Estimates for ideal, clean interfaces

## silver (001) deposited on tantalum pentoxide (110)
surrogate r²SCAN+rVV10 results
remark: this method failed a lab check: a work of adhesion's change between two substrates
work of separation W_sep: 0.82 J/m^2

## hexagonal BaAg5 (0001)/rhombohedral barium orthovanadate (0001) junction
surrogate r²SCAN+rVV10 results
remark: this method failed a lab check: work of separation
work of separation W_sep: 0.96 J/m^2